The standard ML-estimated band-gap energy of Al0.576Sc0.064In0.13Ga0.23N is 4.76 eV.
Thanks — so AgLiGa2S4 has an ML-estimated bandgap of 3.07 electron volts, right?
entry: ZnIn4P4Se | ML-estimated band gap | 1.4 electronvolts
RbGeSe6 has an ML-estimated band gap E_g of 1.7 eV at room temperature.
the lithium silver indium telluride Li0.9Ag0.1InTe2 (Pna2_1, #33) (ML-estimated band-gap energy: 1.60 eV)
Using the calcium strontium copper phosphide Ca0.95Sr0.05CuP? Its ML-estimated band gap is 1.05 eV.
The ML-estimated bandgap of Cu6GeMoS8 (P6_3mc, #186) lies near 2.03 electron volts.
Meanwhile, the ML-estimated energy gap of the cesium copper lanthanum oxide CsCu2La3O7 is 1.61 electron-volts.
ML-estimated band gap (Na5Bi2Sb3Pb3Se13): 0.95 electronvolts
We take the ML-estimated band gap of Ir0.9Ru0.1GaO4 to be 0.08 electron volts.
props['SrBrI']['ML-estimated band gap energy'] = '5.9 electronvolts'
Key facts about the cesium terbium cadmium arsenide Cs0.8Tb0.2Cd4As3
• ML-estimated band gap: 0.29 eV
GeSe1.95Te0.05O6 (room temperature) — ML-estimated energy gap: 4.97 electron volts
Example 2.3. the cadmium manganese oxide Cd0.96Mn0.04O has an ML-estimated band gap of 2.29 electron-volts.
// ZrTi3Se8: ML-estimated bandgap is 0.03 eV
RbBe2H2BO3 is associated with an ML-estimated band gap energy of 7.27 eV.